Compound	Theory	Remark	Formation energy per atom [eV per atom]
a-HfCrNH (atomic ratio Hf:Cr:N:H = 37:8:50:5, 2.928 g/cm3)	ML-r²SCAN+rVV10	a learned potential made the glass	-1.4
amorphous TiO$_{2}$/B$_{2}$O$_{3}$/MgO-doped SiO$_{2}$ (10.6 mol% TiO$_{2}$, 5.8 mol% B$_{2}$O$_{3}$ and 5.3 mol% MgO)	ML-r²SCAN+rVV10	a learned potential made the glass	-2.9
NiTaP metallic glass (atomic ratio Ni:Ta:P = 47:47:6)	ML-r²SCAN	a learned potential made the glass	-0.2
a-Si25.8Al6.6Ca4.3B2.3O43.8N17	ML-r²SCAN+rVV10	a learned potential made the glass	-2.4
a-AsSbTeSe (atomic ratio As:Sb:Te:Se = 21:13:27:39)	ML-r²SCAN+rVV10	a learned potential made the glass	0.0
a-Sr22.6Nb15.7O61.8	ML-r²SCAN+rVV10	a learned potential made the glass	-3.2
amorphous Ge62Bi38 oxide	ML-r²SCAN+rVV10	a learned potential made the glass	-1.6
a-SbSe (atomic ratio Sb:Se = 4:96)	ML-r²SCAN+rVV10	a learned potential made the glass	0.1
a-Ta20.9Si6.9Sn2.1O70.1	ML-r²SCAN+rVV10	a learned potential made the glass	-2.9
amorphous In79Y21 oxide	ML-r²SCAN+rVV10	a learned potential made the glass	-2.2
a-InTeSe (atomic ratio In:Te:Se = 22:23:55)	ML-r²SCAN+rVV10	a learned potential made the glass	-0.3
amorphous Nb47Al28Co25 oxide	ML-r²SCAN+rVV10	a learned potential made the glass	-2.8
a-GeAsSe (atomic ratio Ge:As:Se = 59:24:17)	ML-r²SCAN+rVV10	a learned potential made the glass	0.1
Zr3Cu metallic glass	ML-r²SCAN	a learned potential made the glass	0.0
a-SiO$_{2}$-BaO-ZrO$_{2}$-Al$_{2}$O$_{3}$ (21.9 mol% BaO, 13.5 mol% ZrO$_{2}$ and 4.2 mol% Al$_{2}$O$_{3}$, balance SiO$_{2}$)	ML-r²SCAN+rVV10	a learned potential made the glass	-3.2
a-NiSi (atomic ratio Ni:Si = 6:94, 2.435 g/cm3)	ML-r²SCAN+rVV10	a learned potential made the glass	0.2
amorphous Zn61In24Ga8Sn7 oxide	ML-r²SCAN+rVV10	a learned potential made the glass	-1.7
amorphous Ge27Si5Se46Te22	ML-r²SCAN+rVV10	a learned potential made the glass	-0.1
amorphous Ge9S83Te8	ML-r²SCAN+rVV10	a learned potential made the glass	0.0
amorphous P38Cr38Al24	ML-r²SCAN	a learned potential made the glass	-0.2
amorphous In75Zn14W6Mg5 oxide	ML-r²SCAN+rVV10	a learned potential made the glass	-1.8
a-Sn22Ga9.4Ge3.5O65.1	ML-r²SCAN+rVV10	a learned potential made the glass	-1.8
amorphous Al86W14 oxide	ML-r²SCAN+rVV10	a learned potential made the glass	-3.0
amorphous Si39Ir33H28 at 2.258 g/cm³	ML-r²SCAN+rVV10	a learned potential made the glass	-0.3